Machine-learning estimates (not simulated directly):

Task: estimate the ML-HSE06 result for the point defect B_Ge in Ag2CdGeSe4 (space group I-42m) (remark: further charges may be stable).
Answer: transition level above valence band (0/-1) 0.09 eV